Rough figures, taken from calculations and perturbed at random

Si-I, substitutional Sn on the Si site in the first coordination shell of Sn substituting for Si by approximate HSE06 => neutral-state association energy -0.14 eV
monoclinic ZrO2, complex of a single Sr atom replacing Zr and the Ge-on-Zr substitution at nearest-neighbour separation by approximate HSE06 (remark: the host may rearrange around Ge_Zr–Sr_Zr(0); the host may rearrange around Sr_Zr(0)) => binding energy for all-neutral constituents 1.26 eV
zinc-blende GaAs in F-43m, substitutional In on the Ga site next to one As atom in place of a host Ga atom by approximate HSE06 => neutral-state association energy 0.36 eV
cubic BN, S at a N site beside a C atom occupying a B site by approximate HSE06 (remark: C_B–S_N can rearrange into a lower defect) => pair binding energy at total charge +1 0.86 eV